Approximate values from a learned model for materials that may not exist.

Calculations on SrTi(BO₃)₂ (R3̄) with an ML model of an optimally tuned hybrid with spin-orbit coupling yield an estimated band-gap energy of 5.67 eV. With ML-r2SCAN+rVV10 with HSE06 band edges, we obtain for Mo(100) (Im3̄m) on top of Cu₃AsS₄(010) (Pmn2₁) (remark: this method failed a lab check) an n-SBH of 0.51 eV. With ML-r2SCAN with HSE06 band edges, we obtain for W on Mg's site in Mg3WN4 (Pmn21) (remark: further charges may be stable) a trap level Et − Ev (0/-) of 3.99 eV. With ML-r2SCAN, we obtain for Zn₁₂Al₁₇ (I4̄3m) a plasma frequency of 6.06 eV. Calculations on the (100) surface of RaSrCaH4F2 (I4mm) with ML-r2SCAN yield a surface energy per unit area of 0.45 J/m². With ML-r2SCAN, we obtain for Mg3Pt (P63/mmc) an estimated band-gap energy of 0.00 eV. Calculations on amorphous Se₆₀Ga₂₀As₁₇Sb₃ with ML-r2SCAN+rVV10 (remark: a learned potential made the glass) yield a Young modulus of 22.9 GPa. Calculations on amorphous SiO₂-Ta₂O₅-Y₂O₃ (24.1 mol% Ta₂O₅ and 13.8 mol% Y₂O₃, balance SiO₂) with an ML model of a learned potential yield a volumetric mass density of 4.70 g/cm³. With ML-r2SCAN+rVV10, we obtain for RuB₂(100) (Pmmn)/MoO₂(010) (P2₁/c) (remark: this method failed a lab check) a work of interfacial separation of 2.29 J/m². Calculations on V₂Fe₃Sb₂PPd(11̄0) (P1) with ML-r2SCAN yield a work function φ of 4.39 eV. Calculations on antisite P on the Se sublattice in CuGa₃P₂Se₂ (P4̄m2) (in the growth that favours it most) with ML-r2SCAN with HSE06 band edges (remark: further charges may be stable) yield a formation energy for EF in the middle of the band gap of 0.33 eV. With ML-r2SCAN, we obtain for ZrRuTi₂ (P2₁/m) a plasma frequency of 2.93 eV.